ML-DFT (r2SCAN) gives a (001)-oriented orthorhombic Ba2Co2O5 surface [Pnma, #62] an ionisation energy of 4.0 eV. ML-DFT (r2SCAN) predicts that a (010)-oriented monoclinic SrEuMgNbO6 surface [Pc, #7] has an ionisation energy of 5.5 eV. ML-DFT (r2SCAN) predicts that a (11-1)-oriented monoclinic Ca16AuSi7O32 surface [Cm, #8] has an ionisation energy of 4.5 eV. ML-DFT (r2SCAN) predicts that the (110) surface of MgSeO4·H2O [C2/c] has an ionisation energy of 8.1 eV.